Compound  Symmetry  System  Functional  Remark  Result
CeSTe  No. 204  -  ML-HSE  -  predicted energy gap 0.41 eV
SrCu2P2  I4/mmm  (101) surface  ML-r²SCAN  -  energy of oxygen adsorption with the regularized-restored SCAN (r²SCAN) functional -0.50 eV
gold  No. 225  dilute Fe impurity  ML-r²SCAN  -  E_sol relative to the pure solute element 0.48 eV
La3BaAlS7  No. 173  -  ML-r²SCAN  -  high-frequency dielectric constant 5.75
ScMg6Ag  No. 123  -  ML-r²SCAN  -  shear modulus 23.7 GPa
Mn3Pd gate electrode on amorphous HfO2  -  -  ML-r²SCAN  a learned potential made the glass; this method failed a lab check  effective work function 4.24 eV
IrGa on Si(110)  -  -  ML-r²SCAN  -  interface energy E_int -0.19 J/m^2
Mn  I-43m  dilute As solute  ML-r²SCAN  -  E_sol relative to the pure solute element -0.68 eV